Calculated results with some random noise added

Q: What does approximate hybrid DFT (HSE06) give for the C_O-S_O associate in monoclinic Ga₂O₃ (remark: the host may rearrange around C_O(+2))?
A: The complex binding energy for C_O (q = +2) + S_O (q = 0) → (C_O–S_O) (q = +2) (positive means attraction) is 0.56 eV.

Task: estimate the approximate hybrid DFT (HSE06) result for a vacancy of Hf next to interstitial H in HfZrO4 (Pc) (an ordered alloy) (remark: the host may rearrange around v_Hf–H_i(+1); the host may rearrange around v_Hf–H_i(0)).
Answer: trap level Et − Ev (+/0) 2.02 eV